Surrogate-model predictions

At the ML-HSE06 level, the Br_N-Na_i pair in zinc-blende BN (remark: shallow levels aren't counted) shows a CBM-referenced depth of ε(+1/0) of 0.55 eV.
At the surrogate HSE06 level, a nearest-neighbor pair of substitutional silicon on the yttrium sublattice and a Ga_Y substitution in C-type Y2O3 (remark: shallow levels aren't counted) shows a transition level below conduction band (-2/-3) of 0.46 eV.
According to ML-predicted HSE06, a complex of a C atom occupying an O site and Li replacing a Si atom in orthorhombic Si2N2O (remark: shallow levels aren't counted) has an energy of the +1/0 transition below the conduction band bottom of 4.73 eV.
At the surrogate HSE06 level, Zr substituting for Hf directly beside a single Fe atom replacing Hf in monoclinic HfO2 (remark: shallow levels aren't counted) shows a +1/0 transition level relative to the CBM (downward) of 4.96 eV.
At the ML-HSE06 level, As on the Ga sublattice as a nearest neighbour of the Mg_Ga substitutional defect in wurtzite GaN (P63mc) (remark: shallow levels aren't counted) shows a depth of the +1/-1 level below the CBM of 0.27 eV.
According to ML-HSE06, a complex of the H interstitial and one Lu atom in place of a host Si atom at nearest-neighbour separation in SiGe, ordered as zinc blende (the real alloy is random) (remark: shallow levels aren't counted) has a E_C − ε(0/-2) of 0.09 eV.
At the surrogate HSE06 level, Zn on Ge's site next to interstitial Be in argutite (GeO2) (remark: shallow levels aren't counted) shows a charge transition level (+1/0) below the conduction band minimum of 3.3 eV.
At the surrogate HSE06 level, the nearest-neighbour pair of Ni on the Cu sublattice and the Si_Cu substitutional defect in cuprite Cu2O (remark: shallow levels aren't counted) shows a +1/0 transition level relative to the CBM (downward) of 0.93 eV.
At the ML-estimated HSE06 level, the Te_O-Co_i pair in α-Al2O3 (R-3c) (remark: shallow levels aren't counted) shows a CBM-referenced depth of ε(+2/+1) of 4.64 eV.
According to ML-HSE06, Br on O's site next to S on O's site in rutile TiO2 (remark: shallow levels aren't counted) has a transition level below conduction band (+7/+5) of 2.32 eV.
At the estimated HSE06 level, N at an interstitial site as a nearest neighbour of C occupying one La site in hexagonal La2O3 (remark: shallow levels aren't counted) shows a charge transition level (+6/+4) below the conduction band minimum of 4.63 eV.
At the ML-estimated HSE06 level, P on Al's site next to interstitial N in rhombohedral LaAlO3 (R-3c) (remark: shallow levels aren't counted) shows a transition level below conduction band (+3/+2) of 3.42 eV.